Crystal & Symmetry & Theory & Result \\
\hline
PbMgF4 & Pnma & ML-HSE06 & electronic permittivity 2.68 \\
Mg3O2S & Cc & ML-r²SCAN & electronic permittivity by r2SCAN 3.30 \\
orthorhombic Ba4OSe2S & Imma, #74 & ML-HSE06 & electronic permittivity 4.45 \\
orthorhombic Ca2TiO4 & Pbam, #55 & ML-PBEsol+U & electronic permittivity 4.66 \\